{"compound": "NbSn2 contact to Si (001)", "method": "ML-r2SCAN with HSE06 band edges", "remark": "this method failed a lab check", "electron barrier [eV]": 0.49}
{"compound": "Cd2Ti3O8", "space_group": "C2/m", "system": "(111) surface, from the bulk band edges", "method": "ML-HSE", "ionization potential [eV]": 7.85}
{"compound": "calcium magnesium titanium oxide Ca7MgTi16O40", "space_group": "Fmm2, orthorhombic", "system": "Ca_Mg center", "method": "ML-HSE", "remark": "further charges may be stable", "transition level above valence band (+1/0) [eV]": 0.89}
{"compound": "a-(HfO2)0.517(CaO)0.36(Ta2O5)0.124", "method": "ML-r²SCAN", "remark": "a learned potential made the glass", "static dielectric constant": 16.9}
{"compound": "Ag2 Se2 Sn1 Te1", "space_group": "Cmc21, orthorhombic", "system": "Al_Sn center", "method": "ML-HSE", "remark": "further charges may be stable", "transition level above valence band (0/-1) [eV]": 0.07}
{"compound": "yttrium zinc aluminum selenide YZn2AlSe5", "space_group": "R3m, rhombohedral", "system": "Li_Zn center", "method": "ML-HSE", "remark": "further charges may be stable", "transition level above valence band (0/-1) [eV]": 0.21}
{"compound": "potassium silver chromium oxide KAgCr2O7", "space_group": "Pnma, orthorhombic", "system": "(0 1 1) slab, from the bulk band edges", "method": "ML-HSE", "ionization potential [eV]": 7.34}
{"compound": "barium lead rhodium antimonide Ba3Pb3RhSb2", "space_group": "P-62m, hexagonal", "system": "(0001) slab", "method": "ML-r²SCAN", "surface energy [J/m²]": 0.57}
{"compound": "sodium yttrium tungsten oxide Na5YW4O16", "space_group": "P31c, trigonal", "method": "ML-HSE", "electronic permittivity": 2.90}
{"compound": "Cs2ZrGa6SnS13", "space_group": "P-1", "method": "ML-r²SCAN", "electronic permittivity by r2SCAN": 5.04}
{"compound": "Mo with Ru in solid solution (900 K)", "method": "ML-r²SCAN", "free energy of segregation to grain boundaries [eV]": -0.92}
{"compound": "EuGe2-type SrGe2", "method": "ML-r²SCAN", "resistivity at 300 K [μΩ cm]": 51}
{"compound": "SrZr0.75Ge0.25O3/SrZrO3 on SrTiO3(001)", "method": "an ML model of a dielectric-dependent hybrid + SOC", "remark": "this method failed a lab check", "electron barrier from the first layer into the second [eV]": -0.30}
{"compound": "amorphous Fe45B29Co26", "method": "ML-r²SCAN", "remark": "a learned potential made the glass", "formation energy [eV/atom]": -0.02}
{"compound": "zirconium osmium germanide Zr3Os2Ge3", "space_group": "P63/mcm, hexagonal", "system": "(10-11) slab", "method": "ML-r²SCAN", "surface energy [J/m²]": 1.84}
{"compound": "a-Sr0.56Si0.44O0.72N0.48", "method": "an ML model of a learned potential", "density [g/cm³]": 3.88}